Surrogate-model predictions for possibly hypothetical materials (not first-principles results)

| crystal | symmetry | method | r2SCAN+SOC band gap [eV] |
|---|---|---|---|
| CsRbPdS2 | Imm2 | ML-r2SCAN + spin-orbit coupling | 1.32 |